compound	space group	system	functional	remark	result
Sn4Se3S5	P3m1	-	ML-r2SCAN+rVV10	without LO-TO splitting	highest optical phonon frequency at Γ 334 cm-1
Ca2HfIrO6	C2/m, #12	one iridium and one hafnium atom with their lattice sites swapped, charge: 0	ML-DFT-r2SCAN	-	antisite pair formation energy (nearby sites) 0.56 eV
ordered Mg0.5Hg0.5S	P3m1, #156	-	ML-DFT-r2SCAN	-	hole effective mass m_p* 1.09 m_e
film of FeRh (100) on BaSiF6 (10-10)	-	-	ML-r2SCAN+rVV10	this method failed a lab check	work of separation per unit area 0.49 J/m2
amorphous ZrO2–La2O3 (77.3 mol% ZrO2, 22.7 mol% La2O3)	-	-	ML-r2SCAN+rVV10	a learned potential made the glass	mass density 5.78 g/cc
ZnP2	P21/c	-	ML-DFT-r2SCAN	-	static k value 9.8
MgSc15Zn8Ga6	Pm	-	ML-DFT-r2SCAN	-	estimated VBM–CBM gap 0.00 eV
YS	Fm-3m	S migration by the interstitial mechanism, path: the easiest	ML-r2SCAN on a learned potential's paths	-	migration energy ΔE_m 0.62 eV